Properties predicted by machine learning.

Within ML-r2SCAN, CoMoRh4 (C2/m) is found to have an estimated band gap of 0.0 eV. Within an ML model of a dielectric-dependent hybrid with spin–orbit coupling, BaZrO3/LaInO3 on Ba0.5Pb0.5ZrO3(001) (remark: this method failed a lab check) is found to have an electron barrier from the first layer into the second of -0.2 eV. SnSr<sub>3</sub>I<sub>2</sub> (C2/m) was studied in ML-r2SCAN+rVV10, where its energy of formation equals -1.3 eV/atom. Within ML-HSE06 with spin–orbit coupling, the AlAs<sub>0.4375</sub>P<sub>0.5625</sub>–In<sub>0.3125</sub>Al<sub>0.6875</sub>P heterointerface, pseudomorphic on GaAs(001) (remark: this method failed a lab check) is found to have a hole barrier from the first layer into the second of 0.1 eV. The (1-10) surface of K4B9S9 (P-1) (from the bulk band edges) was studied in ML-HSE06, where its ionization energy equals 5.5 eV. Within ML-r2SCAN, SmMoO4Br (P-1) (remark: 4f levels left out) is found to have an estimated band gap of 2.3 eV. Nb<sub>2</sub>GeC (P6<sub>3</sub>/mmc) was studied in ML-r2SCAN, where its phonon-limited resistivity at 300 K equals 23 μΩ cm. The (20-1) surface of Yb2CeMnNi10Sn (C2/m) was studied in ML-RPBE, where its adsorption energy of CO by RPBE equals -1.9 eV.